{"compound": "monoclinic CsZnBe₃F₉", "space_group": "#12", "method": "ML-r2SCAN", "strongest infrared line [cm-1]": 848}
{"compound": "monoclinic La₂WPtO₆", "space_group": "#14", "method": "ML-r2SCAN", "strongest infrared line [cm-1]": 489}
{"compound": "La3Ag6Bi3Se8S4", "space_group": "I-4", "method": "ML-r2SCAN", "strongest infrared line [cm-1]": 167}
{"compound": "tetragonal LaYO₂F₂", "space_group": "#99", "method": "ML-r2SCAN", "strongest infrared line [cm-1]": 294}
{"compound": "In2TcF6", "space_group": "P-3m1", "method": "ML-r2SCAN+rVV10 and r2SCAN", "strongest infrared line [cm-1]": 486}
{"compound": "monoclinic CeSn₂F₈", "space_group": "#12", "method": "ML-r2SCAN+rVV10 and r2SCAN", "strongest infrared line [cm-1]": 314}
{"compound": "rhombohedral CaMn(SO₄)₂", "space_group": "#148", "method": "ML-r2SCAN+U and HSE06", "strongest infrared line [cm-1]": 1070}
{"compound": "monoclinic Ba₂Cu(AsO₄)₂", "space_group": "#12", "method": "ML-r2SCAN and HSE06", "strongest infrared line [cm-1]": 749}